Surrogate-model predictions

[ML-predicted r2SCAN+rVV10] orthorhombic Bi2TeO5 (100) covered by cubic Cu3TaSe4 (110): work of separation = 0.5 J m⁻²
[ML-predicted r2SCAN+rVV10] orthorhombic BiTi8O7 (010) covered by orthorhombic HfSi (001): work of separation = 1.9 J m⁻²
[ML-predicted r2SCAN+rVV10] P-3m1 PdTe2(0001) on P-3m1 SnS2(0001) (remark: this method failed a lab check: work of separation): work of separation = 0.3 J m⁻²
[ML-predicted r2SCAN+rVV10] rhombohedral TlSbTe2 (0001) covered by hexagonal TaB2 (0001) (remark: this method failed a lab check: work of separation): work of separation = 1.1 J m⁻²
[ML-predicted r2SCAN+rVV10] monoclinic Pt6Si5 (001) covered by cubic NbC (100): work of separation = 2.3 J m⁻²
[ML-predicted r2SCAN+rVV10] orthorhombic YGe3 (010) covered by bcc Mo (110): work of separation = 4.2 J m⁻²
[ML-predicted r2SCAN+rVV10] hexagonal Li3P (0001) covered by cubic CdSe (111)A: work of separation = 1.2 J m⁻²
[ML-predicted r2SCAN+rVV10] bcc Ta (110) covered by B20 PdGa (110): work of separation = 3.8 J m⁻²
[ML-predicted r2SCAN+rVV10] orthorhombic BaTiO3 (100) covered by cubic LaCd (110) (remark: this method failed a lab check: work of separation): work of separation = 1.7 J m⁻²
[ML-predicted r2SCAN+rVV10] tetragonal TaAs (001) covered by hexagonal Nb5N6 (10-12): work of separation = 3.9 J m⁻²
[ML-predicted r2SCAN+rVV10] hexagonal Nb2AlC (0001) covered by orthorhombic Cu3Ge (100): work of separation = 4.2 J m⁻²
[ML-predicted r2SCAN+rVV10] trigonal CaMg2Sb2 (0001) covered by D0a TaNi3 (010) (remark: this method failed a lab check: work of separation): work of separation = 2.6 J m⁻²
[ML-predicted r2SCAN+rVV10] P63/mmc Ru2B3(10-12) on I4/mmm HfH2(112): work of separation = 3.4 J m⁻²
[ML-predicted r2SCAN+rVV10] RuAl (110)/Sr-terminated SrHfO3 (010) (orthorhombic perovskite structure) stack (remark: this method failed a lab check: a work of adhesion's change between two substrates): work of separation = 1 J m⁻²
[ML-predicted r2SCAN+rVV10] trigonal CaMg2N2 (0001) covered by rhombohedral Ni3Se2 (10-11) (remark: this method failed a lab check: work of separation): work of separation = 1 J m⁻²
[ML-predicted r2SCAN+rVV10] orthorhombic PtSi (011) covered by hexagonal NiAs (10-11): work of separation = 2.4 J m⁻²
[ML-predicted r2SCAN+rVV10] tetragonal PdHg (110) covered by hexagonal Dy (10-11): work of separation = 2.7 J m⁻²
[ML-predicted r2SCAN+rVV10] cubic GaN (110) covered by tetragonal Ca4As2O (101): work of separation = 1.4 J m⁻²
[ML-predicted r2SCAN+rVV10] rhombohedral PdCoO2 (01-12) covered by hexagonal SrPd5 (0001): work of separation = 2.1 J m⁻²
[ML-predicted r2SCAN+rVV10] monoclinic MnPS3 (001) covered by 6H SiC (10-10): work of separation = 0.9 J m⁻²
[ML-predicted r2SCAN+rVV10] stannite Cu2CdSnTe4 (001) covered by chalcopyrite-type CuPN2 (101): work of separation = 1.5 J m⁻²
[ML-predicted r2SCAN+rVV10] rock-salt CdO (100) covered by hexagonal Ni3N (0001) (remark: this method failed a lab check: work of separation): work of separation = 2.1 J m⁻²
[ML-predicted r2SCAN+rVV10] Os (0001)/B-terminated Ta2B (001) (CuAl2 structure) stack (remark: this method has passed no lab check, and failed one on pairs that react): work of separation = 5.7 J m⁻²
[ML-predicted r2SCAN+rVV10] orthorhombic Al4CO4 (110) covered by hexagonal ZrNi3 (0001) (remark: this method failed a lab check: work of separation): work of separation = 1.6 J m⁻²
[ML-predicted r2SCAN+rVV10] C40 TaGe2 (0001) covered by trigonal PtSe2 (0001): work of separation = 1 J m⁻²
[ML-predicted r2SCAN+rVV10] cubic TiCoSb (100) covered by fcc Pt (100) (remark: this method failed a lab check: work of separation): work of separation = 4 J m⁻²
[ML-predicted r2SCAN+rVV10] orthorhombic antiperovskite Sr3SiO (010) covered by cubic HfN (100) (remark: this method failed a lab check: work of separation): work of separation = 1.2 J m⁻²
[ML-predicted r2SCAN+rVV10] I41md TaP(103) on Pnma NiSi(011): work of separation = 2.3 J m⁻²
[ML-predicted r2SCAN+rVV10] TiO2 (101) [P4_2/mnm] covered by rhombohedral NdAlO3 (0001): work of separation = 2 J m⁻²
[ML-predicted r2SCAN+rVV10] tetragonal KGa3 (112) covered by tetragonal GeO2 (100): work of separation = 0.7 J m⁻²
[ML-predicted r2SCAN+rVV10] P-6m2 WC(10-10) on C2/m Sr2Ru3O10(10-1): work of separation = 2.5 J m⁻²
[ML-predicted r2SCAN+rVV10] cubic LaAlO3 (110) covered by trigonal BaMg2P2 (0001): work of separation = 1.1 J m⁻²